Formula, Symmetry, Case, Theory, Remark, Result
Ba4Ti3N2, P21/m, (001) surface, ML-r2SCAN+rVV10, -, work function φ 2.69 eV
V3Co4B7, "Cmcm, No. 63", -, ML-r2SCAN, -, unscreened plasma frequency 2.53 eV
ScInTe3, "R3c, No. 161", -, ML-r2SCAN+rVV10, -, CBM effective mass 0.75 mₑ
Y3AlCuAuTe6, "P3, No. 143", -, ML-r2SCAN, -, bulk modulus K 48.7 GPa
Bi2AsTe2SI3, "P3m1, No. 156", (11-20) surface plane, ML-r2SCAN+rVV10, -, specific surface energy 0.39 J m-2
LaAgGa2, "Pnma, No. 62", (001) surface plane, ML-r2SCAN, -, specific surface energy 1.05 J m-2
Ca9As2S6, Pnma, "S on As's site, in the growth that favours it most", ML-r2SCAN with HSE06 band edges, further charges may be stable, formation energy (EF = Eg/2) -0.11 eV
Sr16Ni15RhCl48, "P1, No. 1", -, ML-r2SCAN+U, -, E_form -1.90 eV per atom
Ca23SnW7PoO48, "P-1, No. 2", -, ML-HSE06, -, estimated band gap 2.69 eV
CuNbO3, "C2/m, No. 12", "(11-1) surface plane, from the bulk band edges", ML-HSE06, -, ionization energy 6.86 eV
Al3S4, "P2, No. 3", (11-1) surface plane, ML-RPBE, -, RPBE ΔE_ads(*O) -0.76 eV
LaNiCu2, "Pmma, No. 51", (001) surface plane, ML-r2SCAN+rVV10, -, work function φ 3.03 eV
interface between Be(0001) and Al2SiO5(001), -, -, ML-r2SCAN+rVV10, this method failed a lab check, interfacial work of separation 0.78 J m-2
HfRhAl5, P4/mmm, (102) surface, ML-r2SCAN, -, specific surface energy 1.65 J m-2
AlSb4I15, "C2/m, No. 12", -, ML-r2SCAN+rVV10, -, CBM effective mass 0.71 mₑ
Zr3Ni8Al, "R3m, No. 160", -, ML-PBEsol, -, intrinsic resistivity at 300 K 72 μΩ·cm
Ba3Ge2Si, "Pnma, No. 62", -, ML-r2SCAN, -, shear modulus 17.7 GPa
Sn5PoTe4, "I4/m, No. 87", (112) surface plane, ML-r2SCAN+rVV10, -, specific surface energy 0.35 J m-2
CuSn3TeO3F8, "P21/m, No. 11", -, ML-r2SCAN, without LO-TO splitting, highest optical phonon frequency at Γ 778 cm-1
β-In0.25Ga1.75O3/β-Al0.25In0.5Ga1.25O3 heterostructure grown on β-In0.25Ga1.75O3(010), -, -, an ML model of a dielectric-dependent hybrid+SOC, this method failed a lab check, band offset VBM(β-In0.25Ga1.75O3) − VBM(β-Al0.25In0.5Ga1.25O3) -0.15 eV
scandium thiophosphate (ScPS4), "Pnna, No. 52", -, ML-HSE06, -, estimated band gap 2.88 eV
amorphous SiO2/HfO2 stack with an oxide layer whose cations are 75% silver and 25% strontium, -, -, ML-r2SCAN, a learned potential made the glass; this method failed a lab check; the HfO2 is largely crystalline, ΔVth -1.058 V
ZnS(110) [F-43m]/ScAl3N4(010) [Cm] [wurtzite (11-20)] heterojunction, -, -, ML-r2SCAN+rVV10 with HSE06 band edges, -, band offset VBM(ZnS) − VBM(ScAl3N4) 0.55 eV
Zr2Ta2C3, R-3m, (10-14) surface, ML-r2SCAN, -, specific surface energy 2.25 J m-2